Learned estimates of DFT results for real and hypothetical materials

Calculations on Sc5Ge3(0001) (P63/mcm)/TmTl(111) (Pm-3m) with ML-r²SCAN+rVV10 (remark: this method failed a lab check) yield a work of separation of 2.42 J/m².

With ML-r²SCAN+rVV10, we obtain for NbTe2(10-1) (C2/m)/ThOSe(001) (P4/nmm) (remark: this method failed a lab check) a work of separation of 0.25 J/m².

Calculations on NaCl(100) (Fm-3m)/CoSn(0001) (P6/mmm) with ML-r²SCAN+rVV10 (remark: this method failed a lab check) yield a work of separation of 0.40 J/m².

Calculations on In(101) (I4/mmm)/Ru(0001) (P63/mmc) with ML-r²SCAN+rVV10 (remark: this method failed a lab check) yield a work of separation of 2.97 J/m².

Calculations on Si3Ge(110) (P-4m2) [diamond structure (100)]/Gd2O3(110) (Ia-3) with ML-r²SCAN+rVV10 (remark: this method failed a lab check) yield a work of separation of 1.99 J/m².

With ML-r²SCAN+rVV10, we obtain for Pbam Ru5Si3(010) on Fm-3m Co2MnGe(110) (remark: this method failed a lab check) a work of separation of 4.30 J/m².

With ML-r²SCAN+rVV10, we obtain for Im-3 IrP3(100) on Fm-3m PbS(100) (remark: this method failed a lab check) a work of separation of 0.75 J/m².

With ML-r²SCAN+rVV10, we obtain for Pnma Cr3C(011) on I-42m Zr3GeO8(103) (remark: this method failed a lab check) a work of separation of 2.91 J/m².